# Properties predicted by machine learning for materials that may not exist

With ML-r2SCAN and HSE06, we obtain for monoclinic YSc2GaSnS7 (P21/c, No. 14) a high-frequency relative permittivity of 6.75.
With ML-HSEsol, we obtain for monoclinic Ba2SrO2I2 (C2/m, No. 12) a high-frequency relative permittivity of 3.59.
With ML-r2SCAN and r2SCAN+rVV10, we obtain for triclinic Y7Zn4SbS16 (P1, No. 1) a high-frequency relative permittivity of 6.54.
Calculations on orthorhombic V2Mo2O11 (Pmmn, No. 59) with ML-DFT-r2SCAN yield a clamped-ion permittivity ε_∞ computed with the r2SCAN functional of 5.61.
Calculations on CoAl4B2O10 (P21/c) with ML-r2SCAN+U and HSE06 yield a high-frequency relative permittivity of 3.14.
Calculations on monoclinic Sr6NiRu2O12 (C2/m, No. 12) with ML-DFT-HSE06 yield a high-frequency relative permittivity of 4.90.
Calculations on monoclinic Ag2ZnSnSe3S (Cm, No. 8) with ML-DFT-r2SCAN yield a clamped-ion permittivity ε_∞ computed with the r2SCAN functional of 8.8.
Calculations on AsF5 (C2/c) with ML-DFT-HSE06 yield a high-frequency relative permittivity of 1.96.